A fitted model's guesses for real and hypothetical materials (not simulated directly).

With ML-r²SCAN, we obtain for ScMgSbAg (space group P4mm) a plasma frequency of 3.68 eV.
With ML-r²SCAN+rVV10, we obtain for Co₁₆MgNa₁₅Sb₃₂ (space group I-42m) a bulk modulus of 53 GPa.